According to ML-r2SCAN, MnAgIn2 (space group Pmmn) has a predicted bandgap energy of 0.00 eV.
According to ML-r2SCAN, hexagonal La₃Ag₃Pt₂ (space group P6̄2m) has a predicted bandgap energy of 0.00 eV.
At the ML-r2SCAN level, tetragonal TbZr₁₂Ni₄P₁₃ (space group P4̄m2) (remark: 4f levels left out) shows a predicted bandgap energy of 0.00 eV.
At the ML-r2SCAN level, hexagonal Cr₂OsC₃ (space group P6̄2m) shows a predicted bandgap energy of 0.00 eV.
At the ML-r2SCAN+U level, orthorhombic LiCoV₄O₈ (space group Imm2) shows a predicted bandgap energy of 0.82 eV.
At the ML-r2SCAN level, tetragonal YZn₄Ga₃ (space group P4/mmm) shows a predicted bandgap energy of 0.00 eV.
At the ML-r2SCAN+rVV10 level, tetragonal La₅ThTe₈ (space group I4̄) shows a predicted bandgap energy of 0.00 eV.
According to ML-r2SCAN, tetragonal BaZn₂BeO₄ (space group I4̄2m) has a predicted bandgap energy of 2.44 eV.
At the ML-r2SCAN level, Zr5AlGe2N (space group Cmcm) shows a predicted bandgap energy of 0.00 eV.
According to ML-r2SCAN, Li3Mg6Si21P4 (space group I41/acd) has a predicted bandgap energy of 0.00 eV.
According to ML-r2SCAN, Sr8In3As (space group Pmmn) has a predicted bandgap energy of 0.00 eV.
According to ML-r2SCAN, ThAl3 (space group P63/mmc) has a predicted bandgap energy of 0.00 eV.